Estimated by a model fitted to DFT

| Crystal | Theory | Remark | Result |
|---|---|---|---|
| pyrite-type PdAs2(100) on a 3R-CuCrO2(1-102) substrate | ML-predicted r2SCAN+rVV10 | this method failed a lab check: work of separation | ideal work of separation (W_sep) 1.26 J/m2 |
| Hf(0001) on LiYF4(112) (scheelite structure) | ML-predicted r2SCAN+rVV10 | this method failed a lab check: a work of adhesion's change between two substrates | separation work 0.88 J/m2 |
| cubic TmAu(100) on a hexagonal V2AlC(0001) substrate | ML-predicted r2SCAN+rVV10 | - | ideal work of separation (W_sep) 3.62 J/m2 |
| trigonal CaO2H2(0001) on a hexagonal LiO(10-12) substrate | ML-predicted r2SCAN+rVV10 | - | ideal work of separation (W_sep) 0.85 J/m2 |
| hexagonal Nd(0001) on a cubic ZnS(111)B substrate | ML-predicted r2SCAN+rVV10 | this method failed a lab check: work of separation | ideal work of separation (W_sep) 2.32 J/m2 |
| NaCl-type KH(110) on a rhombohedral MgPdF6(11-20) substrate | ML-predicted r2SCAN+rVV10 | - | ideal work of separation (W_sep) 2.31 J/m2 |
| TaN(11-20) (P-62m) on a PbFCl-type NdSF(001) substrate | ML-predicted r2SCAN+rVV10 | this method failed a lab check: work of separation | ideal work of separation (W_sep) 0.55 J/m2 |
| MgCu2-type YNi2(111) on an orthorhombic Hf3AlN(010) substrate | ML-predicted r2SCAN+rVV10 | - | ideal work of separation (W_sep) 3.71 J/m2 |
| MoSi2-type OsAl2(101) on a rutile-type CoF2(100) substrate | ML-predicted r2SCAN+rVV10 | - | ideal work of separation (W_sep) 2.16 J/m2 |
| trigonal MgBr2(0001) on a β-BaO2H2(001) substrate | ML-predicted r2SCAN+rVV10 | - | ideal work of separation (W_sep) 0.27 J/m2 |
| B2 PrHg(110) on a cubic SrN2O6(110) substrate | ML-predicted r2SCAN+rVV10 | this method failed a lab check: work of separation | ideal work of separation (W_sep) 1.86 J/m2 |
| orthorhombic HfSi(110) on a body-centered cubic W(100) substrate | ML-predicted r2SCAN+rVV10 | - | ideal work of separation (W_sep) 4.55 J/m2 |